Estimated by a model fitted to DFT

[estimated HSE06] wurtzite ZnO [P63mc], Hf on Zn's site next to Y on Zn's site: complex binding energy ((Hf_Zn–Y_Zn)⁺³ from Hf_Zn⁺² + Y_Zn⁺¹, positive = bound) = -0.83 eV